Predictions of a model fitted to DFT for real and hypothetical materials (not calculations):

ML-DFT-r2SCAN gives B4MgPt (Imm2, orthorhombic) a resistivity at 300 K of 30.7 μΩ cm.

ML-DFT-r2SCAN predicts that Cu3Au3In (Cm) has a resistivity at 300 K of 6.4 μΩ cm.

ML-DFT-PBEsol predicts that NYZr3 (Cmcm, orthorhombic) has a resistivity at 300 K of 68 μΩ cm.

ML-DFT-r2SCAN predicts that Cu5Ni5Y2 (Pmmm, orthorhombic) has a resistivity at 300 K of 13.1 μΩ cm.

ML-PBEsol with spin–orbit coupling predicts that AlMg18NiY3Zn5 (P4/mmm, tetragonal) has a resistivity at 300 K of 21.4 μΩ cm.

ML-DFT-r2SCAN predicts that CoDy3Nb5Ni9 (Pm-3m, cubic) has a resistivity at 300 K of 84 μΩ cm.

ML-DFT-r2SCAN gives AuCCrSc2 (P4/mmm, tetragonal) a resistivity at 300 K of 30.0 μΩ cm.

ML-DFT-r2SCAN predicts that La3Ga2Co2Ni4Ge (R-3m) has a resistivity at 300 K of 86 μΩ cm.

ML-DFT-r2SCAN gives Ge2Ru2Y (I4/mmm, tetragonal) a resistivity at 300 K of 18.8 μΩ cm.

ML-DFT-PBEsol predicts that CuNi2Sr (R3m, rhombohedral) has a resistivity at 300 K of 9.9 μΩ cm.

ML-DFT-r2SCAN predicts that Co2Pr2Sn3 (Cmcm, orthorhombic) has a resistivity at 300 K of 102 μΩ cm.

ML-DFT-r2SCAN gives VSc6N4 (I4/mmm) a resistivity at 300 K of 35.8 μΩ cm.

ML-DFT-r2SCAN predicts that Pd5In2Al (Pbam) has a resistivity at 300 K of 15.8 μΩ cm.

ML-PBEsol with spin–orbit coupling gives MoPt2 (Immm, orthorhombic) a resistivity at 300 K of 16.3 μΩ cm.

ML-DFT-r2SCAN gives As4La2Sr (P4/mmm, tetragonal) a resistivity at 300 K of 47 μΩ cm.

ML-PBEsol with spin–orbit coupling gives LaPt3 (Pm-3m, cubic) a resistivity at 300 K of 16.1 μΩ cm.

ML-DFT-r2SCAN predicts that Cu2NiPd2 (I4/mmm, tetragonal) has a resistivity at 300 K of 3.74 μΩ cm.

ML-DFT-r2SCAN gives Fe2In3Os (P-3m1, trigonal) a resistivity at 300 K of 58 μΩ cm.

ML-DFT-r2SCAN gives Cu4Ga6Mo3O3Y5 (Amm2, orthorhombic) a resistivity at 300 K of 95 μΩ cm.

ML-DFT-r2SCAN gives C3GaSc3 (Pmma, orthorhombic) a resistivity at 300 K of 27.7 μΩ cm.

ML-DFT-r2SCAN gives Ba6Mg3Zn5Pd2 (Pmn21) a resistivity at 300 K of 115 μΩ cm.

ML-DFT-r2SCAN gives MgPd5 (P6/mmm, hexagonal) a resistivity at 300 K of 16.5 μΩ cm.

ML-DFT-r2SCAN gives Ba2GeHfO12Ru2 (Cmcm, orthorhombic) a resistivity at 300 K of 136 μΩ cm.

ML-DFT-r2SCAN gives SnSr (Cmcm, orthorhombic) a resistivity at 300 K of 47 μΩ cm.